README: all listed values are machine-learned estimates of what the stated method would give and should not be cited as calculations or measurements. Some random noise has been added.

Evaluating the binding energy (separated minus paired, all defects neutral) for a defect pair in MoTe2 monolayer with a single tungsten atom replacing Te next to one boron atom in place of a host Te atom with ML-estimated hybrid DFT (HSE06) gives 0.4 eV.
According to ML-estimated hybrid DFT (HSE06), the complex binding energy (neutral pair from neutral constituents, isolated defects minus complex) for the complex formed by a vanadium interstitial defect and a N-for-O substitution in rhombohedral perovskite LAO equals about 4.34 eV.
The ML-estimated hybrid DFT (HSE06) value of the binding energy (positive if they attract) (between neutral defects) for the Ru_Si–V_Si center in sinoite (Si2N2O) is 4.2 eV.
The predicted binding energy (positive if they attract) (between neutral defects) for the Cl_N-Wᵢ complex in c-boron nitride, using ML-estimated hybrid DFT (HSE06), is about 1.1 eV.
Modelling Sn on Y's site next to interstitial Sc in cubic Y2O3 (Ia-3) with ML-estimated hybrid DFT (HSE06), one finds that the pair binding energy (energy released on pairing) for neutral defects is 2.23 eV.
Based on ML-estimated hybrid DFT (HSE06), the complex binding energy (neutral defects, isolated defects minus complex) for a pair made of Ag at an interstitial site and Sb incorporated on the Ga sublattice in ZnGaInO4 (P2/m, #10, long-range-ordered alloy) is estimated at 0.0 eV.
Checked the ML-estimated hybrid DFT (HSE06) binding energy (neutral defects, positive means attraction) for Hf on In's site next to interstitial Au in bixbyite In2O3 (Ia-3) and got 0.53 eV.
The predicted E_bind for neutral defects (isolated defects minus complex) for the Al-Nb pair (Al_In–Nbᵢ) in monoclinic InGaZnO₄ (P2/m, No. 10, an ordered alloy), using ML-estimated hybrid DFT (HSE06), is 1.40 eV.
Note on the Ru–Zn complex (Ru$_{\mathrm{Ga}}$–Zn$_{\mathrm{Ga}}$) in zinc-blende GaSb (F$\bar{4}$3m, No. 216): E$_{bind}$ (energy released on pairing) for neutral defects with ML-estimated hybrid DFT (HSE06) is 0.5 eV.
Applied to the H-Te pair (H_i–Te_O) in α-quartz germanium dioxide, ML-estimated hybrid DFT (HSE06) gives the binding energy (positive if they attract) (between neutral defects) as -0.7 eV.
Here the binding energy (positive if they attract) (between neutral defects) for the Y-vacancy pair (YB–VN) in zinc-blende boron nitride is given by ML-estimated hybrid DFT (HSE06) as about 4.80 eV.
Modelling the complex formed by the Nb interstitial and substitutional N on the P site (Nb<sub>i</sub>–N<sub>P</sub>) in zinc-blende gallium monophosphide with ML-estimated hybrid DFT (HSE06), one finds that the binding energy E<sub>b</sub> (neutral defects, positive if bound) is 1.4 eV.
The short answer is that the ML-estimated hybrid DFT (HSE06) binding energy (positive if they attract) (between neutral defects) for the S_i–Ni_i pair in hafnon (hafnium silicate) is 4.2 eV.
The ML-estimated hybrid DFT (HSE06) number for the complex binding energy (positive = bound) for neutral pair from neutral constituents of the (Naᵢ + V_{Sc}) complex in C-type Sc₂O₃ is 7.33 eV.
Method: ML-estimated hybrid DFT (HSE06); property: pairwise binding energy; structure: the aluminum-on-Mo substitution in the first coordination shell of a single titanium atom replacing Mo in MoS2 monolayer (remark: all defects neutral); value: 1.09 eV.
Method: ML-estimated hybrid DFT (HSE06); property: association energy (neutral defects, isolated defects minus complex); structure: interstitial F next to interstitial Li in ZnTe (F-43m); value: about 2.01 eV.
